Learned estimates of DFT results for possibly hypothetical materials.

Crystal; Space group; Functional; Remark; Result
AlVO3; R-3; ML-r2SCAN+U and HSE06; -; optical dielectric constant 4.3
IrSi(010) on a Ca2ZnN2(001) substrate; -; ML-r2SCAN+rVV10 with HSE06 band edges; this method failed a lab check; Schottky barrier to the conduction band 0.7 eV